Estimated by a model fitted to DFT

{"compound": "4H-SiC", "system": "Al_Si-Sn_C complex", "method": "ML-predicted HSE06", "remark": "shallow levels aren't counted", "+1/0 level relative to the VBM [eV]": 0.9}